Surrogate-model predictions

4H-silicon carbide, nearest-neighbor Ga_{Si}–Bi_{C} pair
functional: ML-estimated HSE06 hybrid DFT
remark: shallow levels aren't counted
(+1/0) level's depth below the conduction band minimum: 2.16 eV